Output of a DFT surrogate (not simulated directly)

ML-DFT-PBEsol run on ScTi6Mg4N5 (R3m) finished: predicted bandgap = 0.00 eV